Calculated results with some random noise added

approximate HSE run on α-Al2O3 (R-3c), Ca on Al's site next to Ga on Al's site finished: transition level below conduction band (+2/+1) = 7.38 eV